Within ML-r²SCAN, Pd<sub>5</sub>Mg<sub>2</sub>Si<sub>3</sub> (Cmc2<sub>1</sub>) is found to have a resistivity times mean free path along worst axis of 30 ×10⁻¹⁶ Ω m². Within ML-r2SCAN+U, Co<sub>10</sub>Ge<sub>3</sub>O<sub>16</sub> (R-3m) is found to have a distance to the next conduction band of its spin of 0.3 eV. Within ML-r2SCAN + SOC, Mg<sub>4</sub>Rb<sub>5</sub>KI<sub>8</sub>Br<sub>6</sub> (C2/m) is found to have a valence spin splitting of 0.0 meV. Bi<sub>2</sub>YK<sub>3</sub>S<sub>6</sub> (C2/m) was studied in ML-r2SCAN+rVV10 and r2SCAN, where its hole Frohlich coupling equals 3.1. Ni2Sc2O5 (P-3) was studied in ML-r2SCAN+U, where its log moment slope with log volume equals 0.0. Zr3Sn3Te4O20 (Cmce) (at 300 K) was studied in ML-r²SCAN, where its lattice thermal conductivity (c) equals 2.6 W/(m K). Within ML-r2SCAN+rVV10 and r2SCAN, Au<sub>2</sub>BiP<sub>4</sub> (P1) is found to have a largest longitudinal d of 10 pC/N. NiLaAs<sub>3</sub>O<sub>7</sub> (P-3) was studied in ML-r2SCAN+U, where its vibrational free energy (50 K) equals 61 meV/atom. AlMnF<sub>3</sub> (Ama2) was studied in ML-r2SCAN+U shifted to the HSE06 gap, where its onset of direct absorption at 1 per μm equals 3.3 eV. AgHf<sub>2</sub>Sc (Pmma) was studied in ML-r²SCAN, where its formation energy with spin-orbit coupling equals -0.1 eV/atom. CSbO (I4/mmm) was studied in ML-r²SCAN, where its elastic constant (C33) equals 88 GPa. AuCuTe<sub>3</sub> (I2<sub>1</sub>2<sub>1</sub>2<sub>1</sub>) was studied in ML-r²SCAN, where its bulk over shear modulus equals 2.6.